Estimated by a model fitted to DFT

crystal	theory	remark	ideal work of separation [J m-2]
Pnma YAlO3(110) on R-3 ZnTiO3(0001)	surrogate r2SCAN+rVV10	-	1.83
CoAl(110)/MgWO4(010) interface	surrogate r2SCAN+rVV10	this method failed a lab check: a work of adhesion's change between two substrates	0.83